Rough figures, taken from calculations and perturbed at random

1. HfSiO4 [I41/amd], Sb migration by the interstitial mechanism, zircon-type, charge +3: approximate r²SCAN migration barrier (along [0 0 1]) 1.32 eV
2. BAs [F-43m], Ni migration by the interstitial mechanism, zinc-blende, charge 0: approximate HSE06 migration barrier (in all three dimensions) 0.91 eV
3. wurtzite GaN, sulfur–carbon complex (S(N)–C(N)): approximate HSE06 binding energy (positive if they attract) (between neutral defects) 2.22 eV
4. cubic Si [Fd-3m], migration of the tantalum interstitial, diamond-cubic, q = 0, unpaired electrons: 1: approximate r²SCAN (remark: If the spin changes on the way, to 3 unpaired electrons, the barrier in r2SCAN could be as low as 2.43 eV; If the spin changes on the way, to 3 unpaired electrons, the barrier in HSE06 could be as low as 2.36 eV) migration barrier (in all three dimensions) 2.38 eV
5. cubic Sc2O3 [Ia-3], silicon–nitrogen complex (Si(Sc)–N(O)): approximate HSE06 binding energy (positive if they attract) (Fermi level at mid-gap) 0.92 eV
6. monoclinic Ga2O3, germanium–germanium complex (Ge(Ga)–Ge(Ga)): approximate HSE06 binding energy (positive if they attract) (Ge_Ga(+1) + Ge_Ga(+1) → Ge_Ga–Ge_Ga(+2)) -0.02 eV
7. alpha-quartz SiO2 [P3_221], hafnium–arsenic complex (Hf(Si)–As(Si)): approximate HSE06 (remark: As_Si–Hf_Si(-1) has rearranged away from the named sites; the host may rearrange around As_Si–Hf_Si(-1)) transition level above valence band (+1/-1) 4.06 eV
8. wurtzite AlN, hydrogen–vacancy complex (H(i)–Vac(Al)): approximate HSE06 transition level above valence band (-1/-2) 2.19 eV
9. monoclinic ZrO2 [P21/c], Ca on Zr's site next to Cl on O's site: approximate HSE06 (remark: the host may rearrange around Ca_Zr–Cl_O(+3); Ca_Zr–Cl_O(+3) may not be converged; the host may rearrange around Ca_Zr(0); the host may rearrange around Cl_O(+3)) binding energy (positive if they attract) (Fermi level at the host's own trapped hole's level) 0.98 eV
10. alpha-Al2O3 [R-3c], Hf on Al's site next to Zn on Al's site: approximate HSE06 transition level above valence band (+2/+1) 0.17 eV
11. cubic diamond (C), vacancy–phosphorus complex (Vac(C)–P(C)): approximate HSE06 transition level above valence band (+1/0) 0.23 eV
12. SiC [P63mc], Sb migration by the vacancy mechanism, 4H, on Si's site, paired with a vacancy of Si, charge -2, unpaired electrons: 1: approximate r²SCAN migration barrier (at least along [1 2 0]) 3.12 eV
13. bixbyite In2O3 [Ia-3], Al on In's site next to N on O's site: approximate HSE06 transition level above valence band (+1/0) 2.01 eV
14. 2H-MoS2, vacancy–phosphorus complex (Vac(Mo)–P(S)): approximate HSE06 (remark: P_S–v_Mo(-1) can rearrange into a lower defect; P_S–v_Mo can rearrange into a lower defect) transition level above valence band (-1/-2) 1.45 eV
15. zinc-blende AlAs [F-43m], O on As's site next to a vacancy of As: approximate HSE06 (remark: the host may rearrange around O_As–v_As(+1); O_As–v_As can rearrange into a lower defect) binding energy (positive if they attract) (O_As(+1) + v_As(0) → O_As–v_As(+1)) 0.72 eV
16. monoclinic HfO2, vacancy–vacancy complex (Vac(O)–Vac(O)): approximate HSE06 binding energy (positive if they attract) (v_O(+1) + v_O(+1) → v_O–v_O(+2)) -0.13 eV